Estimates, from a fitted model

Columns: ML-estimated band gap [electron-volts]; ML-estimated volume per atom [Å³]; ML-estimated static dielectric constant; ML-estimated thermal conductivity κ [W/mK]; ML-estimated Hill shear modulus [GPa]
Ca2ZnO4 is 3.56 12.67 12.2 3.29 52
Nb2Tl3CuS12 is 1.23 23.6 16.1 0.99 14.2
Hg0.1Cd0.9Te is 1.11 33.4 11.1 1.60 14.3
As0.6P0.4 (Cmce, orthorhombic) is 0.14 21.3 15.8 13.0 21.2
lithium thulium oxide is 6.18 12.42 12.6 5.2 60
Ca2.97Y1.03Bi3 is 0.27 31.5 22.1 1.39 25.5
Cu2ZnSn0.83Ge0.17S4 is 1.57 19.80 10.6 3.74 30.5
Mo2.82Ta0.18N8 is 1.45 13.59 12.2 11.8 39.0
BaNdNi0.95Co0.05O4 is 1.32 13.86 20.5 2.42 57
CsRbS is 3.28 38.0 7.6 0.75 7.0
Ba2YNbSe6 is 1.06 27.9 29.8 0.61 23.7
Ni0.33Sr1.67ZnWO6 is 3.33 12.24 19.1 1.91 59
InHSe2 is 2.16 23.5 9.8 2.73 12.6
Yb0.94CeSc0.06S3 is 1.33 22.9 20.1 1.10 35.4
In2TeO2 (P-3m1, trigonal) is 0.98 18.59 20.0 5.9 30.6
KSbTe2 is 0.50 35.5 37.8 0.80 13.2
CeTlGa4Se8 is 2.19 26.4 13.0 0.62 18.8
Sn0.98Bi0.02N2 is 1.88 10.97 18.2 40.9 140
Y1.99La0.01Se3 is 2.08 27.0 15.1 1.82 27.1
FeCr1.98In0.02S4 is 1.00 17.89 21.5 2.77 38.8
Ga2Bi3S7I is 1.62 25.7 31.3 0.66 17.8
ZnGeS2 (F-43m, cubic) is 2.08 20.8 14.0 3.15 24.1
MgBr1.92N0.08O6 is 5.08 14.81 6.3 1.83 15.9
NaLa(W2O5)2 is 1.10 12.43 18.1 3.46 64
Rh2Se3 is 0.53 17.83 24.7 3.99 56
EuTl2GeSe4 is 1.64 28.6 19.1 0.496 12.4
Rb0.95Cs0.05CaSb is 1.58 39.9 10.8 1.41 10.8
K2In2Si0.8Ge0.2Se6 is 2.44 29.8 9.3 0.74 10.6
EuV2NdO8 is 3.06 14.18 11.9 4.45 44.6
NiGeO4·H2O is 2.44 9.36 7.8 4.31 45.4
Na2TiZnO4 is 4.04 13.49 8.9 2.83 31.0
BaTiSn2S5 is 1.31 24.8 39.2 0.63 21.0